# Neural-network predictions

Within ML-DFT-r2SCAN, Li in Rh at 700 K is found to have a grain-boundary segregation free energy ΔG_seg of -0.27 eV.
amorphous ZnTeZrInOx (Zn:Te:Zr:In = 45:42:9:4) was studied in ML-DFT-r2SCAN (remark: a learned potential made the glass), where its static dielectric constant ε_0 equals 16.6.